Provenance: each value below was estimated by a machine-learned model emulating the named method, and none was calculated or measured. Some random noise has been added.

The predicted capture energy (drop in energy on adding one neutral interstitial to the neutral cluster) for germanium containing Mo at an interstitial site attached to a vacancy whose nearest neighbours include four In, using estimated HSE06, is 1.64 eV.
Entry for an interstitial Mo atom attached to the TeV cluster in silicon: estimated HSE06 trap binding energy (last interstitial only, all species neutral, positive if trapped) = 3.2 eV.
Density functional theory with estimated HSE06 puts the binding energy (cost of moving the two defects far apart, all species neutral) for a single Ag atom replacing Si and an extra Zr atom between lattice sites on neighbouring sites in SiGe, ordered as zinc blende (the real alloy is random) at about 2.10 eV.
Within estimated HSE06, the total binding energy (fully separated minus clustered, neutral charge states throughout) for the dopant-decorated vacancy Be3GeV in silicon comes to 4.9 eV.
With estimated HSE06, the neutral binding energy (referenced to the two isolated neutral defects, positive if pairing is favoured) for the 1NN complex of one Zn atom in an interstitial position with Mn on a host lattice site in germanium is 2.2 eV.
Entry for an extra Cl atom between lattice sites bound to a vacancy decorated with two Si on adjacent substitutional sites in germanium: estimated HSE06 attachment energy (one extra neutral interstitial joining a neutral cluster, positive if bound) = 3.4 eV.
As for a single B interstitial attached to the dopant-decorated vacancy Zn4V in silicon (remark: all defects neutral), the incremental interstitial binding energy with estimated HSE06 comes out at 2.4 eV.
This section concerns the defect in silicon made by adding the Ru_i defect to a dopant-vacancy complex of composition SnV (remark: all defects neutral), whose binding energy of the added interstitial in estimated HSE06 is 3.12 eV.
Entry for the dopant-decorated vacancy AlV in Ge (Fd-3m) with a single H interstitial attached: estimated HSE06 trap binding energy (last interstitial only, all species neutral, positive if trapped) = 1.9 eV.
Modelling one Sc atom in an interstitial position and interstitial Zn in adjacent positions in the SiGe, ordered as zinc blende (the real alloy is random) lattice with estimated HSE06, one finds that the binding energy (separated minus paired, all defects neutral) is 1.0 eV.
The short answer is that the estimated HSE06 total neutral-cluster binding energy for a single BeSn3V defect in germanium is 2.4 eV.
Method: estimated HSE06; property: pairwise binding energy; structure: the nearest-neighbour configuration of vanadium on the Si sublattice and an extra Co atom between lattice sites in SiGe (F-43m) (remark: all defects neutral); value: 1.73 eV.
Based on estimated HSE06, the stepwise interstitial binding energy for one Mo atom in an interstitial position added to the vacancy-centred BeV cluster in Ge (remark: all defects neutral) is estimated at 3.1 eV.
